- monoclinic Cr4VCs6F25 (P21/c, #14): ML-r2SCAN+U predicted energy band gap 1.03 eV
- amorphous HfO2–NbTa interface, interfacial oxygen 2 nm⁻²: ML-r2SCAN meta-GGA (remark: a learned potential made the glass) W_sep (unrelaxed) 3.35 J m-2
- GaAs covered by amorphous Si0.7Ti0.3O2: ML-r2SCAN with hybrid band edges (remark: a learned potential made the glass; this method failed a lab check) conduction-band offset ΔE_c (Si0.7Ti0.3O2 minus GaAs) 1.94 eV
- amorphous SiO2–Os3Hf interface: ML-r2SCAN meta-GGA (remark: a learned potential made the glass; this method failed a lab check) effective gate work function φ_m,eff 4.09 eV
- monoclinic PtAgF6(10-1) slab (C2/m, #12), from the bulk band edges: ML-HSE06 hybrid DFT ionization potential (IP) 9.27 eV
- ZnF2(100)/InSe(0001) [P-6m2] junction: ML-r2SCAN+rVV10 (remark: this method failed a lab check) W_sep 0.22 J m-2
- TiZn2 on AlN(000-1): ML-r2SCAN with HSE06 band edges (remark: this method failed a lab check) E_c − E_F at the interface 2.56 eV
- Y3GaO6 (Cmc21), interstitial O: ML-r2SCAN with HSE06 band edges (remark: further charges may be stable) donor level (0/+1) above E_v 0.94 eV
- monoclinic Bi4LaK5Te10(30-1) slab (C2/m, #12): ML-r2SCAN+rVV10 E_surf 0.36 J m-2
- orthorhombic InAsTe(001) slab (Pnma, #62): ML-r2SCAN+rVV10 ionization potential (IP) 5.11 eV
- Sr2Co3O8 (P63mc): ML-r2SCAN+U and HSE06 low-frequency dielectric constant 12.5
- AlRu on amorphous SiO2: ML-r2SCAN meta-GGA (remark: a learned potential made the glass; this method failed a lab check) effective gate work function φ_m,eff 4.03 eV
- monoclinic TlNiF6 (P21/c, #14): ML-r2SCAN meta-GGA hole eff. mass 3.3 m_e
- Pd2SiO4 (Pnma), (010) surface: ML-r2SCAN+U ionization potential (IP) 6.36 eV
- monoclinic HfY5N4(100) slab (C2/m, #12): ML-RPBE N adsorption energy (RPBE) -3.23 eV
- hexagonal ScMn2Ba3O9 (P63/mmc, #194): ML-r2SCAN+U ω_p 0.80 eV
- triclinic VRb2CO2F6(111) slab (P-1, #2): ML-r2SCAN meta-GGA ionization potential (IP) 5.26 eV
- cubic HfCaO3(100) slab (Pm-3m, #221): ML-r2SCAN meta-GGA ionization potential (IP) 5.20 eV
- tetragonal Be3Cs2S4 (P42/m, #84), point defect Ca_Cs, at the allowed chemical potentials that minimize its formation energy: ML-r2SCAN+rVV10 with HSE06 band edges (remark: further charges may be stable) formation energy (E_F = E_g/2) 1.13 eV
- tetragonal Gd2O2Se (I4/mmm, #139): ML-r2SCAN meta-GGA low-frequency dielectric constant 22.9
- tetragonal TaHfGaO6 (P42nm, #102): ML-HSE06 hybrid DFT predicted energy band gap 4.49 eV
- Ir(111)/YOF(0001) stack: ML-r2SCAN+rVV10 with HSE06 band edges E_c − E_F at the interface 4.00 eV
- diamond(110)/TaPt3 interface: ML-r2SCAN meta-GGA specific interfacial energy 4.58 J m-2
- monoclinic La5H4Br(001) slab (C2/m, #12): ML-r2SCAN+rVV10 WF 2.87 eV
- rhombohedral ordered Mg0.2Zn0.8Se (R3m, #160), point defect Se_Zn, at the allowed chemical potentials that minimize its formation energy: ML-r2SCAN with HSE06 band edges (remark: further charges may be stable) formation energy (E_F = E_g/2) 1.74 eV
- amorphous Cu38Ge18Se44: ML-r2SCAN+rVV10 (remark: a learned potential made the glass) ρ 5.42 g/cc
- monoclinic Na3SrFe2P3O12 (C2/c, #15): ML-r2SCAN+U enthalpy of formation -2.51 eV atom⁻¹
- orthorhombic PtLu2Si (Amm2, #38), point defect V_Pt (q = 0), Pt-rich: ML-r2SCAN meta-GGA formation energy E_f 3.02 eV
- melt-quenched amorphous lanthanum niobium tantalum oxide (La0.48Nb0.26Ta0.26O2.02): ML-r2SCAN meta-GGA (remark: a learned potential made the glass) zero-frequency dielectric constant 21.7
- PdCu2Si2 (I4/mmm), Cu and Si on each other's sites, charge: 0: ML-r2SCAN meta-GGA formation energy of a pair of neighbouring anti-site defects 0.59 eV
- amorphous HfSiO4–crystalline Ni3W interface, interfacial oxygen 2 nm⁻²: ML-r2SCAN meta-GGA (remark: a learned potential made the glass; this method failed a lab check) effective gate work function φ_m,eff 4.81 eV
- rhombohedral InBO3 (R-3c, #167), point defect F_O, at the allowed chemical potentials that minimize its formation energy: ML-r2SCAN with HSE06 band edges (remark: further charges may be stable) formation energy (E_F = E_g/2) 0.00 eV